Machine-learning estimates, not calculations

ML-predicted HSE06 predicts that the As-Ga pair (As(O)–Ga(In)) in bixbyite indium oxide (Ia-3) (remark: shallow levels aren't counted) has a charge-state transition level (0/−) referenced to the VBM of 2.17 eV. ML-HSE06 predicts that N on O's site next to Nb on Ge's site in rutile GeO2 (P42/mnm) (remark: shallow levels aren't counted) has a charge-state transition level (6+/+) referenced to the VBM of 0.2 eV. ML-HSE06 predicts that a K-for-Al substitution paired with a vanadium interstitial defect in aluminum nitride has a complex binding energy for K(Al)[0] + vanadium(i)[3+] → (K(Al)–vanadium(i))[3+] (energy released on pairing) of 1.41 eV. surrogate HSE06 gives Ti on C's site next to a vacancy of C in C (Fd-3m) a complex binding energy for neutral defects (energy released on pairing) of 7.36 eV.